Surrogate-model predictions

| compound | functional | remark | work of separation [J/m²] |
|---|---|---|---|
| TiSi(110) (Pnma)/SiO2(100) (I-42d) | ML-predicted r2SCAN+rVV10 | this method failed a lab check: work of separation | 2.53 |
| I4/mmm NbPd3(112) on P63/mmc Cr2AlC(0001) | ML-predicted r2SCAN+rVV10 | - | 5 |
| Hf3Te2(001) (I4/mmm)/NaF(100) (Fm-3m) | ML-predicted r2SCAN+rVV10 | this method failed a lab check: work of separation | 0.22 |
| Pt2B(0001) (P6_3/mmc)/NiSi3P4(100) (I-42m) | ML-predicted r2SCAN+rVV10 | this method failed a lab check: work of separation | 2.65 |
| InBi(001) (P4/nmm)/NiTe2(0001) (P-3m1) | ML-predicted r2SCAN+rVV10 | - | 0.41 |
| Al(110) (Fm-3m)/ZnCN2(110) (I-42d) | ML-predicted r2SCAN+rVV10 | this method failed a lab check: work of separation | 0.7 |
| Co(10-11) (P6_3/mmc)/ScAl3(111) (Pm-3m) | ML-predicted r2SCAN+rVV10 | - | 3.62 |
| Pt3Si(11-1) (C2/m)/Ni2B(110) (I4/mcm) | ML-predicted r2SCAN+rVV10 | - | 3.87 |
| WC(10-10) (P-6m2)/NbIr(101) (P4/mmm) | ML-predicted r2SCAN+rVV10 | - | 5.06 |
| Pm-3m HoRh(110) on Im-3m Li(110) | ML-predicted r2SCAN+rVV10 | - | 1.82 |
| Cs(110) (Im-3m)/CaZnF4(001) (I4_1/a) | ML-predicted r2SCAN+rVV10 | this method failed a lab check: work of separation | 0.51 |
| Co(0001) (P6_3/mmc)/Mo3Si(100) (Pm-3n) | ML-predicted r2SCAN+rVV10 | - | 4.37 |
| Nb2Se3(10-1) (P2_1/m)/Au(110) (Fm-3m) | ML-predicted r2SCAN+rVV10 | - | 1.01 |
| P63/mcm Hf5Ge3(10-10) on Fm-3m CaF2(110) | ML-predicted r2SCAN+rVV10 | this method failed a lab check: work of separation | 1.33 |
| P6/mmm AlB2(0001) on Fm-3m Th(111) | ML-predicted r2SCAN+rVV10 | - | 3.82 |
| PrH2(110) (Fm-3m)/MnF2(110) (P4_2/mnm) | ML-predicted r2SCAN+rVV10 | this method failed a lab check: work of separation | 1.42 |